ML estimates for real and hypothetical materials (not calculations)

cobalt sulfarsenide (CoAsS) [P213], at 300 K | ML-r2SCAN | κL (isotopically pure) 30.6 W/mK
BiRbSiO4 [P212121], temperature: 300 | ML-r2SCAN | isotopically pure average lattice thermal conductivity at room temperature (r2SCAN, BTE) 1.19 W/mK
Sc2MgNa2Te5 [P3m1] | ML-r²SCAN+rVV10 | isotopically pure average lattice thermal conductivity at room temperature (r2SCAN, BTE) 1.63 W/mK
BaAu2SnS4 [Pban], temperature: 300 | ML-r²SCAN+rVV10 | isotopically pure average lattice thermal conductivity at room temperature (r2SCAN, BTE) 1.23 W/mK
Ca2(AsO4)(OH) [P-1], at 300 K | ML-r2SCAN | κL (isotopically pure) 3.01 W/mK
Ga2TaO5 [Pc] | ML-r2SCAN | isotopically pure average lattice thermal conductivity at room temperature (r2SCAN, BTE) 2.62 W/mK
NaPrTe2 [I41/amd], at 300 K | ML-r²SCAN+rVV10 | κL (isotopically pure) 2.34 W/mK
In2Ca2O5 [C2/m], at 300 K | ML-r2SCAN | κL (isotopically pure) 6.8 W/mK
ZrHf7Br8N8 [Pmmn], at 300 K | ML-r2SCAN | κL (isotopically pure) 5.6 W/mK
SrMnAs2O8 [C2/m], at 300 K | ML-r²SCAN+U | κL (isotopically pure) 2.66 W/mK
BeMg3CaS7 [P-1], temperature: 300 | ML-r2SCAN | isotopically pure average lattice thermal conductivity at room temperature (r2SCAN, BTE) 1.98 W/mK
Mg7AlSi4O16 [P-1], at 300 K | ML-r²SCAN+U | κL (isotopically pure) 8.2 W/mK
MnN2F4 [C2/m], at 300 K | ML-r²SCAN+U | κL (isotopically pure) 2.84 W/mK
NdAl3In4O12 [R32], at 300 K | ML-r2SCAN | κL (isotopically pure) 5.5 W/mK
SnZnCd4Cs2Te8 [C2/c], temperature: 300 | ML-r²SCAN+rVV10 | isotopically pure average lattice thermal conductivity at room temperature (r2SCAN, BTE) 0.304 W/mK
PuH2P2O6 [P-3m1] | ML-r2SCAN | isotopically pure average lattice thermal conductivity at room temperature (r2SCAN, BTE) 4.4 W/mK